cubic BeTe(100) with a cubic NaCl(100) overlayer by ML-r2SCAN+rVV10 with HSE06 band edges => valence band discontinuity ΔEv (positive if higher in the film) -4.5 eV
monoclinic ZrMo₂O₈(001) with a rhombohedral RbHoSe₂(0001) overlayer by ML-r2SCAN+rVV10 with HSE06 band edges (remark: 4f levels left out) => valence band discontinuity ΔEv (positive if higher in the film) 3.8 eV